A fitted model's guesses.

With ML-r²SCAN+rVV10 with HSE06 band edges, we obtain for the cubic SiC$_2$N$_4$ (110)/trigonal lithium hexafluorozirconate (10-11) interface a valence band offset of the film with respect to the substrate of 3.81 eV.
Calculations on the stannite Cu$_2$CdSnTe$_4$ (101)/rhombohedral Bi$_2$Te$_2$S (0001) interface with ML-r²SCAN+rVV10 with HSE06 band edges yield a valence band offset of the film with respect to the substrate of 0.50 eV.
With ML-r²SCAN+rVV10 with HSE06 band edges, we obtain for I-43d Sc4C3(100) on P42/mnm MgF2(100) a valence band offset of the film with respect to the substrate of 7.04 eV.
Calculations on R-3m CuAlO2(01-12) on I-42d AgAlTe2(110) with ML-r²SCAN+rVV10 with HSE06 band edges yield a valence band offset of the film with respect to the substrate of -1.11 eV.
With ML-r²SCAN+rVV10 with HSE06 band edges, we obtain for I4/mmm OsAl2(101) on P-4m2 HgCdTe2(001) [zincblende (100)] a valence band offset of the film with respect to the substrate of 0.56 eV.
Calculations on the cubic SiC$_2$N$_4$ (111)/tetragonal SrAu$_2$O$_4$ (110) interface with ML-r²SCAN+rVV10 with HSE06 band edges yield a valence band offset of the film with respect to the substrate of -0.23 eV.
With ML-r²SCAN+rVV10 with HSE06 band edges, we obtain for the cubic zinc selenide (110)/orthorhombic magnesium heptaboride (010) interface a valence band offset of the film with respect to the substrate of -0.68 eV.
Calculations on the trigonal Ho$_2$O$_2$Se (0001)/cubic lead sulfide (110) interface with ML-r²SCAN+rVV10 with HSE06 band edges (remark: 4f levels left out) yield a valence band offset of the film with respect to the substrate of -0.26 eV.
Calculations on P4/nmm WO3(001) on C2/m Ga2O3(100) with ML-r²SCAN+rVV10 with HSE06 band edges yield a valence band offset of the film with respect to the substrate of -1.09 eV.
Calculations on the cubic boron arsenide (110)/hexagonal tungsten diselenide (0001) interface with ML-r²SCAN+rVV10 with HSE06 band edges yield a valence band offset of the film with respect to the substrate of -0.23 eV.
Calculations on the cubic potassium bromide (100)/hexagonal molybdenum ditelluride (0001) interface with ML-r²SCAN+rVV10 with HSE06 band edges yield a valence band offset of the film with respect to the substrate of -1.65 eV.
With ML-r²SCAN+rVV10 with HSE06 band edges, we obtain for the monoclinic AlGa$_3$N$_4$ (010) [wurtzite (11-20)]/hexagonal InGaO$_3$ (0001) interface a valence band offset of the film with respect to the substrate of 1.36 eV.
Calculations on the tetragonal Ba$_2$ZrO$_4$ (001)/tetragonal Cu$_2$HgGeS$_4$ (001) interface with ML-r²SCAN+rVV10 with HSE06 band edges yield a valence band offset of the film with respect to the substrate of -1.30 eV.
With ML-r²SCAN+rVV10 with HSE06 band edges, we obtain for the orthorhombic Sr$_3$GeO (100)/cubic germanium (110) interface, coincidence cell 4 a valence band offset of the film with respect to the substrate of -0.08 eV.
Calculations on the tetragonal strontium hydride bromide (001)/orthorhombic calcium bromide (100) interface with ML-r²SCAN+rVV10 with HSE06 band edges yield a valence band offset of the film with respect to the substrate of 1.20 eV.
Calculations on Pnnm FeP2(010) on P-3m1 MgO2H2(0001) with ML-r²SCAN+rVV10 with HSE06 band edges yield a valence band offset of the film with respect to the substrate of -0.29 eV.
With ML-r²SCAN+rVV10 with HSE06 band edges, we obtain for P-3m1 Ba5Nb4O15(0001) on C2/c BiVO4(010) a valence band offset of the film with respect to the substrate of 0.45 eV.
With ML-r²SCAN+rVV10 with HSE06 band edges, we obtain for Pnna GeAsSe(001) on Fm-3m AgCl(110) a valence band offset of the film with respect to the substrate of -0.18 eV.
With ML-r²SCAN+rVV10 with HSE06 band edges, we obtain for the cubic cesium tellurium bromide (111)/tetragonal strontium disulfide (100) interface a valence band offset of the film with respect to the substrate of -1.89 eV.
With ML-r²SCAN+rVV10 with HSE06 band edges, we obtain for the cubic strontium fluoride (110)/tetragonal manganese(II) fluoride (100) interface a valence band offset of the film with respect to the substrate of -3.09 eV.
With ML-r²SCAN+rVV10 with HSE06 band edges, we obtain for the cubic zinc selenide (100)/zirconium tetrafluoride (001) [I4/mmm] interface a valence band offset of the film with respect to the substrate of 5.77 eV.
Calculations on the hexagonal gallium nitride (11-20)/tetragonal Sr$_3$Ti$_2$O$_7$ (001) interface with ML-r²SCAN+rVV10 with HSE06 band edges yield a valence band offset of the film with respect to the substrate of 1.92 eV.
Calculations on the orthorhombic BaB$_2$Se$_6$ (001)/hexagonal calcium monophosphide (10-10) interface with ML-r²SCAN+rVV10 with HSE06 band edges yield a valence band offset of the film with respect to the substrate of -1.34 eV.
Calculations on the monoclinic strontium metasilicate (10-1)/tetragonal strontium peroxide (001) interface with ML-r²SCAN+rVV10 with HSE06 band edges yield a valence band offset of the film with respect to the substrate of -1.72 eV.
Calculations on the rhombohedral bismuth telluride (0001)/tetragonal barium tritelluride (100) interface, coincidence cell 2 with ML-r²SCAN+rVV10 with HSE06 band edges yield a valence band offset of the film with respect to the substrate of 0.26 eV.
Calculations on Ibam SiS2(010) on P63/mmc MoTe2(0001) with ML-r²SCAN+rVV10 with HSE06 band edges yield a valence band offset of the film with respect to the substrate of -1.83 eV.
Calculations on the perovskite calcium stannate (010)/orthorhombic antiperovskite Ba$_3$GeO (010) interface with ML-r²SCAN+rVV10 with HSE06 band edges yield a valence band offset of the film with respect to the substrate of -3.83 eV.
Calculations on the rhombohedral KErS$_2$ (0001)/rhombohedral strontium nitride iodide (0001) interface with ML-r²SCAN+rVV10 with HSE06 band edges (remark: 4f levels left out) yield a valence band offset of the film with respect to the substrate of 2.03 eV.
Calculations on the rhombohedral RbYS$_2$ (10-11)/cubic silicon (111) interface, coincidence cell 2 with ML-r²SCAN+rVV10 with HSE06 band edges yield a valence band offset of the film with respect to the substrate of -1.97 eV.
With ML-r²SCAN+rVV10 with HSE06 band edges, we obtain for the orthorhombic potassium peroxide (110)/cubic silver oxide (100) interface a valence band offset of the film with respect to the substrate of -0.17 eV.
With ML-r²SCAN+rVV10 with HSE06 band edges, we obtain for Cmc21 Sr2Nb2O7(010) on F-43m AlAs(110) a valence band offset of the film with respect to the substrate of -3.68 eV.
With ML-r²SCAN+rVV10 with HSE06 band edges, we obtain for the tetragonal InGaAs$_2$ (100) [zincblende (110)]/zircon-type tantalum borate (100) interface a valence band offset of the film with respect to the substrate of 3.70 eV.